rock-salt TbTe (100)/hexagonal LaGa2 (10-11) was studied in ML-r2SCAN+rVV10 (remark: this method failed a lab check), where its work of separation per unit area equals 1.19 J/m².
Within ML-r2SCAN+rVV10, Fm-3m Ag(110) on P6322 CaTa4O11(11-20) (remark: this method failed a lab check) is found to have a work of separation per unit area of 0.88 J/m².
Within ML-r2SCAN+rVV10, trigonal Cs2PtC2 (10-10)/cubic PbTe (100) (remark: this method failed a lab check) is found to have a work of separation per unit area of 0.27 J/m².
rhombohedral NaHF2 (11-20)/orthorhombic Ba2ZnSb2 (010) was studied in ML-r2SCAN+rVV10 (remark: this method failed a lab check), where its work of separation per unit area equals 0.54 J/m².
B2 HoMg (100)/cubic Fe (100), fit 3 was studied in ML-r2SCAN+rVV10 (remark: this method failed a lab check), where its work of separation per unit area equals 2.77 J/m².
Within ML-r2SCAN+rVV10, R-3m CdCl2(0001) on I4/mmm K2MgH4(001) (remark: this method failed a lab check) is found to have a work of separation per unit area of 0.17 J/m².
Within ML-r2SCAN+rVV10, hexagonal Co (10-10)/tetragonal XeIF7 (001) (remark: this method failed a lab check) is found to have a work of separation per unit area of 1.79 J/m².
Within ML-r2SCAN+rVV10, hexagonal PbI2 (0001) [4H polytype]/cubic Si (110), fit 3 (remark: this method failed a lab check) is found to have a work of separation per unit area of 0.25 J/m².
orthorhombic FeP2 (101)/cubic MgSe2 (100) was studied in ML-r2SCAN+rVV10 (remark: this method failed a lab check), where its work of separation per unit area equals 1.23 J/m².
Within ML-r2SCAN+rVV10, rhombohedral Pd20Te7 (01-12)/γ′-Cu3Al (021), fit 2 (remark: this method failed a lab check) is found to have a work of separation per unit area of 2.76 J/m².
cubic PdCu3 (110)/cubic SrO (100) was studied in ML-r2SCAN+rVV10 (remark: this method failed a lab check), where its work of separation per unit area equals 1.27 J/m².
Within ML-r2SCAN+rVV10, orthorhombic KO (110)/C15 HfMo2 (111) (remark: this method failed a lab check) is found to have a work of separation per unit area of 3.61 J/m².